Learned estimates of DFT results (not first-principles results)

Calculations on HfRaKF7 (Cmcm, no. 63) with ML-r²SCAN yield a shear modulus of 20.5 GPa.

Calculations on Zr2Ga on a N-terminated diamond(111) substrate with ML-r²SCAN yield an interface energy of 3.58 J/m².

With ML-r2SCAN+U, we obtain for BeCaGe2O6 (C2/c, no. 15) a mean linear thermal expansion at 300 K of 7.9 ppm/K.

Calculations on Ga4GeAs3 (P-43m, no. 215) with ML-GGA-PBEsol yield a resistivity at 300 K of 27.6 μΩ cm.

Calculations on a Sb(0001) contact to single-layer α-In2Se3 (octahedral In down) with ML-r2SCAN+rVV10 with HSE06 band edges (remark: this method failed a lab check) yield an electron barrier of -0.39 eV.

Calculations on amorphous Si37Hf36Al27 oxide with ML-r2SCAN+rVV10 (remark: a learned potential made the glass) yield a density of 5.11 g/cm³.

Calculations on Mg4RhPt4 (I4/mmm) with ML-r²SCAN yield a plasma frequency of 5.05 eV.

With ML-r²SCAN, we obtain for a dilute Sb dopant in Cu a heat of solution from its element of 0.85 eV.

With ML-HSE06 + spin-orbit coupling, we obtain for a GaAs/GaPSb (Sb content 18.75%) heterostructure on a (001) GaAs0.75P0.25 substrate (remark: this method failed a lab check) a hole barrier from the first layer into the second of 0.08 eV.

Calculations on Pd9Zn9Al5Ti (P4/mmm, no. 123) with ML-r²SCAN yield an estimated band gap of 0.00 eV.

With ML-r2SCAN on a learned potential's paths, we obtain for V_O migration in InAuZn2O4 (P-6m2, no. 187) (ion charge: -2, path: the easiest) a migration barrier of 1.55 eV.

With ML-r2SCAN+rVV10, we obtain for the interface between Ru(0001) and MoSi2(001) (remark: this method failed a lab check) a work of separation of 4.87 J/m².

Calculations on BaAu6Al4 (P1) with ML-r²SCAN yield a resistivity at 300 K of 41.3 μΩ cm.

With ML-r²SCAN, we obtain for BeZn3Te4 (I-42m, no. 121) an electronic permittivity by r2SCAN of 7.54.

With ML-r²SCAN, we obtain for Zn3Ba2Zr2 (C2/m, no. 12) a plasma frequency of 2.31 eV.

Calculations on a (041)-oriented surface of CrYB4 (Pbam, no. 55) with ML-RPBE yield an adsorption energy of OOH by RPBE of 1.93 eV.

With ML-r2SCAN+rVV10, we obtain for amorphous Si0.97W0.03OxNy (N/(N+O) = 0.75) (remark: a learned potential made the glass) a Young's modulus of 217 GPa.

Calculations on a neutral O-site vacancy in Sb8Rh8O27 (R3m, no. 160) (O-rich regime) with ML-r²SCAN yield a formation energy of 2.06 eV.

With ML-r2SCAN with HSE06 band edges, we obtain for Ti3AlC2 on a β-Ga2O3(001) substrate (remark: this method failed a lab check) an electron barrier of -0.14 eV.

Calculations on Ag on Sr's site in SrAgP (P-62m) with ML-HSE06 (remark: further charges may be stable) yield a transition level above valence band (0/-1) of 0.00 eV.

With ML-r²SCAN, we obtain for the a-SiO2/a-HfO2 interface with Sn–Eu oxide interlayer (cation ratio 75:25) (remark: a learned potential made the glass; this method failed a lab check; the HfO2 is largely crystalline) a threshold shift of -0.118 V.

With an ML model of an optimally tuned hybrid with spin-orbit coupling, we obtain for Na4Ge2Te5 (P-1, no. 2) an estimated band gap of 2.08 eV.

Calculations on the (001) surface of CdFe2Te4 (I-42m) (from the bulk band edges) with ML-HSE06 yield an ionization potential of 5.62 eV.

With ML-r2SCAN+rVV10, we obtain for amorphous Sn0.83Al0.17O1.915 (remark: a learned potential made the glass) a Young's modulus of 136 GPa.